Values estimated by a neural network (not simulated directly)

ML-r2SCAN+rVV10 gives the Bi₂Ru₂O₇(111)/Sb(0001) interface (remark: this method failed a lab check) an ideal work of separation (W_sep) of 0.80 J/m².